Approximate values from a learned model for real and hypothetical materials (not simulated directly).

RbZn2(LaO3)Cl2 in R32 / ML-DFT-r2SCAN / vibrational free energy (100 K) 36.3 meV/atom
ZnPbGe₂O₆ in #146, 300 K / ML-r²SCAN+U / four phonon percent of heat carrying phonons scattering 14.2
AlWB₂ in #38 / ML-DFT-r2SCAN / reflectance (450 nm) 44.4 %
Mg₈ZnGe₃Sb₃As in #11 / ML-DFT-r2SCAN / reflectance (633 nm) 45.7 %
Hg0.375Cd0.625Te/Cd0.6875Mg0.3125Te on Hg0.375Mg0.625Te(001) / ML-HSE06 with spin–orbit coupling / estimated first layer's gap 0.57 eV
LiMg₂AlTeSe₂S (10-11) in #166, from the bulk band edges / ML-DFT-HSE06 / electron affinity 3.19 eV
LaCo₂Ag₂B in #123 / ML-DFT-r2SCAN / permittivity at 633 nm (ε1) -0.3
NaRuSi in #187 / ML-DFT-r2SCAN / cohesive energy 4.09 eV/atom
MgGe6Al5 in C2/m / ML-DFT-r2SCAN / plasmonic quality −ε1/ε2 at 633 nm 0.04
Y₂AlInNi₂ in #74 / ML-DFT-r2SCAN / mean phonon frequency 154 cm-1
NaBeH₃ in #2 / ML-r²SCAN shifted to the HSE06 gap / refractive index at 589 nm 1.70
MoO₃ (molybdenum trioxide) in #57, point defect Ga_{Mo} / ML-r²SCAN, against HSE06's band edges / defect's deepest level, from the nearer band edge 1.40 eV